A fitted model's guesses for materials that may not exist.

orthorhombic Sr3CoSc2 [Cmmm]
functional: ML-r²SCAN
Re(ε) at 633 nm: -4.1

hexagonal Zr2NbAu6 [P6/mmm]
functional: ML-r²SCAN
Re(ε) at 633 nm: -2.8